ML-r²SCAN predicts that Mo2RuGa (Immm) has a CIELAB lightness L* of 80.1.

ML-r²SCAN gives TiPt5Be4 (Fmm2) a CIELAB lightness L* of 79.2.

ML-r²SCAN gives YMg3Sc2Sn5Au2 (P21/m) a CIELAB lightness L* of 79.2.

ML-r²SCAN predicts that Zr4MnSe5 (C2/m) has a CIELAB lightness L* of 70.4.

ML-r²SCAN predicts that TiMnCo2 (P4/mmm) has a CIELAB lightness L* of 78.9.

ML-r²SCAN+rVV10 gives MnBi4 (R-3m) a CIELAB lightness L* of 85.2.

ML-r²SCAN gives La6YZn2Co3Ag2 (Imm2) a CIELAB lightness L* of 80.7.

ML-r²SCAN gives V8Ru (I4/mmm) a CIELAB lightness L* of 80.9.

ML-r²SCAN gives ZnAuSn4 (P4/mmm) a CIELAB lightness L* of 91.2.

ML-r²SCAN gives TaNi4Rh (F-43m) a CIELAB lightness L* of 81.4.

ML-r²SCAN predicts that Y3Fe2In4 (C2/m) has a CIELAB lightness L* of 75.8.

ML-r²SCAN predicts that Ca2Au4Mg3Zn (P-4m2) has a CIELAB lightness L* of 91.1.